Estimates for ideal, clean interfaces

- Cu3Au-type NbIr$_{3}$(100)/hexagonal TaB$_{2}$(10$\bar{1}$2): ML-estimated r2SCAN+rVV10 interfacial work of separation 5.18 J/m^2
- hexagonal Zr$_{3}$Al$_{3}$C$_{5}$(0001)/trigonal Pr$_{2}$O$_{2}$S(0001): ML-estimated r2SCAN+rVV10 (remark: this method failed a lab check: work of separation) interfacial work of separation 1.47 J/m^2
- Fm-3m LaSe(100) on Fm-3m Cu(100): ML-estimated r2SCAN+rVV10 interfacial work of separation 1.67 J/m^2
- orthorhombic TiSi(001)/β-MoTe$_{2}$(001): ML-estimated r2SCAN+rVV10 interfacial work of separation 1.16 J/m^2
- SiO$_{2}$(101) (P4$_{1}$2$_{1}$2)/tetragonal Sr$_{4}$P$_{2}$O(101): ML-estimated r2SCAN+rVV10 interfacial work of separation 2.74 J/m^2
- cubic BaMoO$_{3}$(100)/α-Ta(110): ML-estimated r2SCAN+rVV10 interfacial work of separation 3.56 J/m^2
- hexagonal CdS(10$\bar{1}$0)/orthorhombic AgCuS(100): ML-estimated r2SCAN+rVV10 interfacial work of separation 0.69 J/m^2
- Cmcm BaPdS2(010) on Pmn21 AgCd2GaS4(110): ML-estimated r2SCAN+rVV10 interfacial work of separation 0.55 J/m^2
- cubic ZrRh$_{3}$(100)/NaCl-type TbAs(100): ML-estimated r2SCAN+rVV10 interfacial work of separation 3.09 J/m^2
- cubic ZnS(110)/B2 TlCl(110): ML-estimated r2SCAN+rVV10 interfacial work of separation 0.64 J/m^2
- body-centered cubic Li(110)/cubic V$_{3}$Ge(110): ML-estimated r2SCAN+rVV10 interfacial work of separation 2.17 J/m^2
- C11b TaNi$_{2}$(110)/hexagonal TaB$_{2}$(10$\bar{1}$1): ML-estimated r2SCAN+rVV10 interfacial work of separation 4.24 J/m^2
- Fm-3m ZrB12(110) on P43212 ZnP2(001): ML-estimated r2SCAN+rVV10 (remark: this method failed a lab check: work of separation) interfacial work of separation 1.82 J/m^2
- monoclinic Ta$_{2}$Te$_{3}$(20$\bar{1}$)/orthorhombic KCuO$_{2}$(010): ML-estimated r2SCAN+rVV10 (remark: this method failed a lab check: work of separation) interfacial work of separation 0.23 J/m^2
- R-3m PtCoO2(0001) on Fm-3m Fe3Si(111): ML-estimated r2SCAN+rVV10 interfacial work of separation 5.67 J/m^2
- orthorhombic Pd$_{2}$B(010)/tetragonal TaTe$_{4}$(100): ML-estimated r2SCAN+rVV10 interfacial work of separation 1.28 J/m^2
- cubic TbHg(100)/trigonal Ta$_{2}$C(0001): ML-estimated r2SCAN+rVV10 interfacial work of separation 3.27 J/m^2
- hexagonal V$_{2}$AlC(0001)/orthorhombic FeP$_{2}$(001): ML-estimated r2SCAN+rVV10 (remark: this method failed a lab check: work of separation) interfacial work of separation 5.01 J/m^2
- cubic HfRu(110)/chalcopyrite AgInTe$_{2}$(001): ML-estimated r2SCAN+rVV10 (remark: this method failed a lab check: work of separation) interfacial work of separation 2.13 J/m^2
- tetragonal Ta$_{2}$Ni(110)/rhombohedral Cs$_{2}$O(0001): ML-estimated r2SCAN+rVV10 (remark: this method failed a lab check: work of separation) interfacial work of separation 0.64 J/m^2
- orthorhombic Sr$_{2}$Nb$_{2}$O$_{7}$(010)/cubic RbF(100): ML-estimated r2SCAN+rVV10 interfacial work of separation 0.58 J/m^2
- hexagonal NiSb(10$\bar{1}$1)/cubic GaAs(100): ML-estimated r2SCAN+rVV10 (remark: this method failed a lab check: work of separation) interfacial work of separation 1.74 J/m^2
- rhombohedral Ti$_{2}$O$_{3}$(11$\bar{2}$0)/tetragonal SrGa$_{4}$(101): ML-estimated r2SCAN+rVV10 interfacial work of separation 1.05 J/m^2
- hexagonal Tm(10$\bar{1}$0)/cubic LuRh$_{2}$(111): ML-estimated r2SCAN+rVV10 interfacial work of separation 4 J/m^2